Surrogate-model predictions

1. monoclinic gallia, defect pair of rhenium substituting for gallium and yttrium substituting for gallium: ML-estimated HSE06 (remark: shallow levels aren't counted) transition level above valence band (+3/+2) 1.44 eV
2. 3C-carborundum, Mgᵢ diffusion, q = 0: ML-HSE06 migration barrier 1.8 eV
3. HfO2 (Pca21), B on Hf's site next to interstitial vanadium (V, which isn't a vacancy): ML-predicted HSE06 binding energy (positive if they attract) (B_Hf(+1) + vanadium_i(+3) → B_Hf–vanadium_i(+4)) 1.64 eV
4. diamond cubic elemental silicon, defect pair of gold at a substitutional site and palladium at a substitutional site: ML-HSE06 binding energy (positive if they attract) (Au_Si(-1) + Pd_Si(0) → Au_Si–Pd_Si(-1)) 1.59 eV
5. zinc-blende ZnSe (F4̄3m, No. 216), defect pair of phosphorus substituting for selenium and a nitrogen interstitial defect: estimated HSE06 binding energy (positive if they attract) (Fermi level at mid-gap) 0.5 eV
6. α-quartz silicon dioxide, defect pair of hafnium substituting for silicon and tellurium substituting for oxygen: surrogate HSE06 binding energy (positive if they attract) (Hf_Si(0) + Te_O(+2) → Hf_Si–Te_O(+2)) 1.84 eV
7. α-gallium(III) nitride, defect pair of iron substituting for gallium and phosphorus substituting for gallium: surrogate HSE06 binding energy (positive if they attract) (Fe_Ga(0) + P_Ga(+2) → Fe_Ga–P_Ga(+2)) 0.06 eV
8. zinc-blende Si₀.₅Ge₀.₅, defect pair of hydrogen substituting for silicon and a copper interstitial defect, an ordered alloy: surrogate HSE06 binding energy (positive if they attract) (H_Si(-3) + Cu_i(+1) → H_Si–Cu_i(-2)) 1.78 eV
9. HfSiO4 (I41/amd), Al on Hf's site next to Sn on Hf's site: ML-estimated HSE06 binding energy (positive if they attract) (Al_Hf(+1) + Sn_Hf(0) → Al_Hf–Sn_Hf(+1)) 0.09 eV
10. w-aluminium nitride, defect pair of chlorine substituting for nitrogen and silicon substituting for aluminum: estimated HSE06 binding energy (positive if they attract) (Cl_N(0) + Si_Al(+1) + e⁻ → Cl_N–Si_Al(0)) 1.54 eV
11. alpha-quartz germanium oxide, defect pair of hafnium substituting for germanium and strontium substituting for germanium: ML-estimated HSE06 binding energy (positive if they attract) (Hf_Ge(0) + Sr_Ge(+1) → Hf_Ge–Sr_Ge(+1)) 0.77 eV
12. B4 zinc(II) oxide, defect pair of antimony substituting for zinc and scandium substituting for zinc: ML-estimated HSE06 (remark: shallow levels aren't counted) transition level above valence band (+4/+3) 1.07 eV